Rough figures, taken from calculations and perturbed at random

monoclinic ZrO2 (P21/c), Nb-on-Zr substitution immediately neighbouring the V_O defect by approximate HSE06 → E(0/-1) − E_VBM 4.69 eV
beta-Si3N4 (P63/m), Al_Si-Hf_Si pair by approximate HSE06 (remark: some electrons of Al_Si–Hf_Si(-2) may be the host's own) → binding energy of the pair in charge state -2 -0.86 eV